Crystal & Symmetry & System & Theory & Remark & Result \\
\hline
ScZn$_{12}$/InP (100) interface & - & - & ML-DFT-r2SCAN & - & interfacial energy 0.5 J/m^2 \\
monolayer WSSe (S side down) in contact with CoSi$_2$ (111) & - & - & ML-r2SCAN+rVV10 & - & unrelaxed W$_{sep}$ 0.4 J/m^2 \\
Al(111) on Y2SiO5(−111) (X2 oxyorthosilicate structure) & - & - & ML-r2SCAN+rVV10 with HSE06 band edges & - & n-SBH 2.2 eV \\
dibarium trisilicate (Ba$_2$Si$_3$O$_8$) & C2/m & Ba-site Pd (Pd$_\text{Ba}$) & ML-DFT-HSE06 & further charges may be stable & charge-state transition level (+/0) referenced to the VBM 0.9 eV \\
rhombohedral BaTiO$_3$ (11-20)/CaFe2O4-type SrY$_2$O$_4$ (100) heterojunction & - & - & ML-r2SCAN+rVV10 with HSE06 band edges & - & valence band lineup (BaTiO$_3$ measured from SrY$_2$O$_4$) -0.7 eV \\
Na$_2$Hf$_8$(GeN$_2$)$_5$N$_8$ & R-3m & - & ML-DFT-HSE06 & - & predicted E$_{gap}$ 2.2 eV \\
melt-quenched amorphous Te$_{0.5}$Zn$_{0.25}$As$_{0.25}$ & - & - & ML-r2SCAN+rVV10 & a learned potential made the glass & ΔE$_f$ -0.1 eV atom⁻¹ \\
P63/mmc YSF(0001) on F-43m ZnSe(110) & - & - & ML-r2SCAN+rVV10 & this method failed a lab check & separation work 0.6 J/m^2 \\
Ag4B2PdO6 & R-3 & - & ML-DFT-HSE06 & - & predicted E$_{gap}$ 2.2 eV \\
Cs5Co9Cu6O30 & P3m1 & - & ML-DFT-r2SCAN & - & predicted E$_{gap}$ 0.0 eV \\
monolayer WSi$_2$N$_4$ in contact with Td-MoTe$_2$ & - & - & ML-r2SCAN+rVV10 & - & unrelaxed W$_{sep}$ 0.3 J/m^2 \\
zircon-type ZrSiO$_4$(100) slab & - & from the bulk band edges & ML-DFT-r2SCAN & - & E$_{vac}$ − E$_{VBM}$ 8.2 eV \\